# Estimates from a network trained on simulations for possibly hypothetical materials (not simulated directly)

tetragonal Zn5HfSc4 [P4/mmm] by ML-DFT (r2SCAN) → root mean square (RMS) electron velocity on the Fermi surface 3.51 ×10⁵ m/s
tetragonal Ag3Pd12Mn [P4/mmm] by ML-DFT (r2SCAN) → root mean square (RMS) electron velocity on the Fermi surface 4.15 ×10⁵ m/s